Output of a DFT surrogate (not calculations)

glassy Sn20.2Te11.8La1.7O66.4 | ML-r2SCAN+rVV10 (remark: a learned potential made the glass) | average bond length: 2.06 Å